Properties predicted by machine learning for materials that may not exist.

Sc(0001) on Sr-terminated orthorhombic perovskite-structured SrZrO₃(101) | ML-r2SCAN+rVV10 (remark: this method failed a lab check) | interface separation energy: 1.51 J m-2
RuAl(110) on SiO₂(100) (rutile type) | ML-r2SCAN+rVV10 (remark: this method failed a lab check) | interface separation energy: 0.40 J m-2
K(110) on Al₂O₃(0001) (corundum type) | ML-r2SCAN+rVV10 (remark: this method failed a lab check) | interface separation energy: 0.93 J m-2
TiN(001) on β-NaFeO2-structured LiGaO₂(010) | ML-r2SCAN+rVV10 (remark: this method failed a lab check) | interface separation energy: 1.43 J m-2
Ag(111) on paratellurite-structured TeO₂(101) | ML-r2SCAN+rVV10 (remark: this method failed a lab check) | interface separation energy: 0.55 J m-2
Fe(110) on rhombohedral oxyfluoride-structured YOF(0001) | ML-r2SCAN+rVV10 (remark: this method failed a lab check) | interface separation energy: 0.56 J m-2
Ti(0001) on Zr-terminated aluminium diboride-structured ZrB₂(0001) | ML-r2SCAN+rVV10 (remark: this method failed a lab check) | interface separation energy: 4.26 J m-2
TiN(001) on CrB-structured NbB(111) | ML-r2SCAN+rVV10 (remark: this method failed a lab check) | interface separation energy: 2.33 J m-2
CuZn(110) on Sn-ended CaSnO3(010) (orthorhombic perovskite structure) | ML-r2SCAN+rVV10 (remark: this method failed a lab check) | interface separation energy: 1.54 J m-2
Sb(0001) on Pt2Si(100) (ThH2 structure) | ML-r2SCAN+rVV10 (remark: this method failed a lab check) | interface separation energy: 1.32 J m-2
Hf(0001) on molybdenum disilicide-structured MoSi₂(001) | ML-r2SCAN+rVV10 (remark: this method failed a lab check) | interface separation energy: 4.38 J m-2
Sn(100) on orthorhombic perovskite-structured NaTaO₃(010) | ML-r2SCAN+rVV10 (remark: this method failed a lab check) | interface separation energy: 0.42 J m-2
Al(001) on rhenium diboride-structured ReB₂(112̄0) | ML-r2SCAN+rVV10 (remark: this method failed a lab check) | interface separation energy: 4.01 J m-2
In(101) on rutile-structured IrO₂(110) | ML-r2SCAN+rVV10 (remark: this method failed a lab check) | interface separation energy: 2.40 J m-2
Os(0001) on rock salt-structured SrO(001) | ML-r2SCAN+rVV10 (remark: this method failed a lab check) | interface separation energy: 0.96 J m-2
Au(001) on RuB2(110) (ruthenium diboride structure) | ML-r2SCAN+rVV10 (remark: this method failed a lab check) | interface separation energy: 2.81 J m-2
Sr(001) on rock salt-structured KCl(001) | ML-r2SCAN+rVV10 (remark: this method failed a lab check) | interface separation energy: 0.19 J m-2
Nb(110) on Li-terminated γ-LiAlO2-structured LiAlO₂(101) | ML-r2SCAN+rVV10 (remark: this method failed a lab check) | interface separation energy: 1.16 J m-2
Pb(111) on rutile-structured MgF₂(110) | ML-r2SCAN+rVV10 (remark: this method failed a lab check) | interface separation energy: 0.34 J m-2
CuZn(110) on TiN(110) (rock salt structure) | ML-r2SCAN+rVV10 (remark: this method failed a lab check) | interface separation energy: 2.65 J m-2
Os(0001) on SnO2(110) (rutile structure) | ML-r2SCAN+rVV10 (remark: this method failed a lab check) | interface separation energy: 1.94 J m-2
Na(110) on thortveitite-structured Y₂Si₂O₇(110) | ML-r2SCAN+rVV10 (remark: this method failed a lab check) | interface separation energy: 0.53 J m-2
Pt3Sn(111) on MgSiN2(100) (β-NaFeO2 structure) | ML-r2SCAN+rVV10 (remark: this method failed a lab check) | interface separation energy: 2.34 J m-2
AgMg(110) on spinel-structured MgAl₂O₄(001) | ML-r2SCAN+rVV10 (remark: this method failed a lab check) | interface separation energy: 0.64 J m-2
Sb(0001) on rock salt-structured KBr(001) | ML-r2SCAN+rVV10 (remark: this method failed a lab check) | interface separation energy: 0.20 J m-2
Rh(001) on caesium chloride-structured RuSi(110) | ML-r2SCAN+rVV10 (remark: this method failed a lab check) | interface separation energy: 4.90 J m-2
Rh(001) on ζ-Fe2N-structured V₂C(111) | ML-r2SCAN+rVV10 (remark: this method failed a lab check) | interface separation energy: 4.91 J m-2
Na(110) on K-ended KMgF3(001) (cubic perovskite structure) | ML-r2SCAN+rVV10 (remark: this method failed a lab check) | interface separation energy: 0.19 J m-2
TiN(001) on Ga-ended Ti2GaC(0001) (211 MAX structure) | ML-r2SCAN+rVV10 (remark: this method failed a lab check) | interface separation energy: 1.57 J m-2
Ru(0001) on Ta2Si(112) (CuAl2 structure) | ML-r2SCAN+rVV10 (remark: this method failed a lab check) | interface separation energy: 5.06 J m-2
Y(0001) on Co2Si-structured Ni₂Si(210) | ML-r2SCAN+rVV10 (remark: this method failed a lab check) | interface separation energy: 3.56 J m-2
Li(110) on thortveitite-structured Sc₂Si₂O₇(110) | ML-r2SCAN+rVV10 (remark: this method failed a lab check) | interface separation energy: 1.00 J m-2